{"formula": "AgMg2InS4", "sg": "I-42m", "xc": "ML-r2SCAN+rVV10 and r2SCAN", "mean LO phonon frequency ωLO [meV]": 42.8}
{"formula": "rhombohedral CZn3", "sg": "R-3m, No. 166", "xc": "ML-r²SCAN", "C44 [GPa]": 15.6}
{"formula": "monoclinic Cl12Ge2In4Mg", "sg": "Pc, No. 7", "xc": "ML-r²SCAN", "r2SCAN band gap without spin-orbit coupling [eV]": 2.98}
{"formula": "tetragonal Pt4Sn6Sr", "sg": "I-42m, No. 121", "xc": "ML-r²SCAN", "unscreened Drude plasma energy [eV]": 3.38}
{"formula": "orthorhombic Ga3TiZn4", "sg": "Pmma, No. 51", "xc": "ML-r²SCAN", "mean atomic volume [Å^3/atom]": 15.5}
{"formula": "orthorhombic CdHg2S3", "sg": "Fdd2, No. 43", "case": "Cd_S center, under the most favorable growth conditions for the defect", "xc": "ML-r2SCAN with HSE06 band edges", "remark": "further charges may be stable", "E_f(q = -1, EF = E_VBM) [eV]": 3.67}
{"formula": "rhombohedral Bi3Ni2", "sg": "R-3c, No. 167", "xc": "ML-r2SCAN+rVV10", "estimated band gap with SOC [eV]": 0.00}
{"formula": "tetragonal Ir10La4SbSi", "sg": "I-42m, No. 121", "xc": "ML-r²SCAN", "average imaginary part of the interband relative permittivity (800–2500 nm)": 46.0}